{"formula": "TiGeO4", "sg": "Pbcn", "xc": "ML-r2SCAN shifted to the HSE06 gap", "predicted onset above band gap [eV]": 0.371}